Surrogate-model predictions

a Nb₂C (100)/TiN (100) junction was studied in ML-r2SCAN+rVV10, where its interfacial work of separation equals 2.91 J/m².

a CuS (0001)/YB₆ (111) junction was studied in ML-r2SCAN+rVV10, where its interfacial work of separation equals 1.34 J/m².